Machine-learning estimates, not calculations

At the estimated HSE06 level, a complex of an interstitial Cr atom and a single Li interstitial at nearest-neighbour separation in polar orthorhombic HfO2 (space group Pca21) shows a neutral-state association energy of 1.09 eV.